formula & space group & system & theory & remark & result \\
\hline
Ca3Ga3Ge2TaO14 & P321 & interstitial H & an ML model of the study of a defect (r2SCAN, against HSE06's band edges) & further charges may be stable & mid-gap defect formation energy in the most favourable chemical-potential limit 0.22 eV \\
AgEu3F8 & P4/mbm & - & ML-HSE06+D3 & - & estimated Eg 0.06 eV \\